Machine-learning estimates, not calculations

tetragonal TaMoN(001)/hexagonal V2AlC(10-10) junction / ML-estimated r2SCAN+rVV10 / work of separation: 1.37 J/m2
CrSi2-type NbGe2(10-10)/tetragonal Nb5Se4(110) junction / ML-estimated r2SCAN+rVV10 / work of separation: 1.66 J/m2
cubic Cu3Au(111)/monoclinic Ga4GeO8(20-1) junction / ML-estimated r2SCAN+rVV10 (remark: this method failed a lab check: work of separation) / work of separation: 0.68 J/m2
hexagonal WN(0001)/orthorhombic Sr2Ge(001) junction / ML-estimated r2SCAN+rVV10 (remark: this method failed a lab check: work of separation) / work of separation: 2.8 J/m2